Surrogate-model predictions

AuSn (0001) (P63/mmc)/ZrSi2 (001) (Cmcm) junction by ML-estimated r²SCAN+rVV10 -> separation work 2.1 J/m²
P42/mnm GeO2(100) on F-43m NbRuSb(100) by ML-estimated r²SCAN+rVV10 -> separation work 1.7 J/m²
ZnIn2Te4 (100) (I-4)/ZnRh2O4 (100) (Fd-3m) junction by ML-estimated r²SCAN+rVV10 -> separation work 1.4 J/m²
TiW (111) (Fd-3m) [bcc (111)]/Pt2Si (101) (I4/mmm) junction by ML-estimated r²SCAN+rVV10 -> separation work 4.5 J/m²
CoSi2 (111) (Fm-3m)/SnO2 (100) (P42/mnm) junction by ML-estimated r²SCAN+rVV10 (remark: this method failed a lab check: work of separation) -> separation work 1.9 J/m²
TiRu (111) (Pm-3m)/TlInS2 (10-10) (P63/mmc) junction by ML-estimated r²SCAN+rVV10 (remark: this method failed a lab check: work of separation) -> separation work 2.5 J/m²
PrHg (110) (Pm-3m)/HfTe2 (0001) (P-3m1) junction by ML-estimated r²SCAN+rVV10 -> separation work 1 J/m²
Cs2TeBr6 (100) (Fm-3m)/FeS2 (100) (Pa-3) junction by ML-estimated r²SCAN+rVV10 -> separation work 0.3 J/m²
Sb2Te (0001) (P-3m1)/Cu2SnTe3 (101) (Imm2) junction by ML-estimated r²SCAN+rVV10 -> separation work 0.5 J/m²
P213 CoSi(111) on Fm-3m PbSe(100) by ML-estimated r²SCAN+rVV10 (remark: this method failed a lab check: work of separation) -> separation work 1.7 J/m²
PdAs2 (110) (Pa-3)/Ti3Se4 (10-10) (P63/m) junction by ML-estimated r²SCAN+rVV10 -> separation work 1.4 J/m²
NiSb (10-11) (P63/mmc)/ZnO (0001)A (P63mc) junction by ML-estimated r²SCAN+rVV10 (remark: this method failed a lab check: work of separation) -> separation work 1.6 J/m²
Si3Ge (110) (P-4m2) [diamond structure (100)]/WO3 (001) (P4/nmm) junction by ML-estimated r²SCAN+rVV10 -> separation work 1.7 J/m²
GeSb2Te4 (0001) (R-3m)/K2S3 (010) (Cmc21) junction by ML-estimated r²SCAN+rVV10 -> separation work 0.3 J/m²
P4/mbm YB4(001) on P4/nmm Ba2OTe(001) by ML-estimated r²SCAN+rVV10 (remark: this method failed a lab check: work of separation) -> separation work 1.8 J/m²
P63/mmc CrSb(10-10) on P4/nmm WO3(001) by ML-estimated r²SCAN+rVV10 (remark: this method failed a lab check: work of separation) -> separation work 1.1 J/m²
Mo3Ge (100) (Pm-3n)/Fe (100) (Im-3m) junction by ML-estimated r²SCAN+rVV10 -> separation work 4 J/m²
FeCo (110) (Pm-3m)/YSi2 (103) (I41/amd) junction by ML-estimated r²SCAN+rVV10 -> separation work 3.2 J/m²
interface between Y (0001) and Ti-terminated Ti3AlC2 (0001) (312 MAX type) by ML-estimated r²SCAN+rVV10 (remark: this method has passed no lab check, and failed one on pairs that react) -> ideal work of separation (W_sep) 3 J/m²
TiIr3 (110) (Pm-3m)/Ti3B4 (001) (Immm) junction by ML-estimated r²SCAN+rVV10 -> separation work 4.9 J/m²
ZrN (100) (Fm-3m)/LaSn3 (100) (Pm-3m) junction by ML-estimated r²SCAN+rVV10 -> separation work 2 J/m²
Mg (10-10) (P63/mmc)/Nb3Te (100) (Pm-3n) junction by ML-estimated r²SCAN+rVV10 -> separation work 2.3 J/m²
CuAl (001) (C2/m)/ZnGa2O4 (111) (Fd-3m) junction by ML-estimated r²SCAN+rVV10 (remark: this method failed a lab check: work of separation) -> separation work 2.7 J/m²
MgAu (110) (Pm-3m)/HfS2 (0001) (P-3m1) junction by ML-estimated r²SCAN+rVV10 (remark: this method failed a lab check: work of separation) -> separation work 0.7 J/m²